These calculated values have been blurred a little, so none is exact

Task: estimate the approximate HSE06 hybrid DFT result for a Mg substitutional on Hf paired with an O vacancy ($\mathrm{Mg_{Hf}}$–$\mathrm{V_{O}}$) in monoclinic hafnia in P2$_{1}$/c.
Answer: binding energy (positive if they attract) (Fermi level at mid-gap) 1.76 eV

Q: What does approximate HSE06 hybrid DFT give for N on O's site next to interstitial Li in β-Ga2O3 in C2/m?
A: The binding energy (positive if they attract) (between neutral defects) is 2.22 eV.

Q: What does approximate HSE06 hybrid DFT give for a Be substitutional on Ga paired with a N vacancy ($\mathrm{Be_{Ga}}$–$\mathrm{V_{N}}$) in wurtzite gallium nitride in P6$_{3}$mc?
A: The binding energy (positive if they attract) (Be_Ga(-1) + v_N(+3) → Be_Ga–v_N(+2)) is 2.09 eV.

Task: estimate the approximate HSE06 hybrid DFT result for a N substitutional on O paired with a N substitutional on O ($\mathrm{N_{O}}$–$\mathrm{N_{O}}$) in IGZO in P2/m (an ordered alloy) (remark: N_O–N_O(+4) can rearrange into a lower defect; N_O–N_O(+4) may not be converged; N_O(+4) may not be converged).
Answer: binding energy (positive if they attract) (N_O(0) + N_O(+4) → N_O–N_O(+4)) 3.1 eV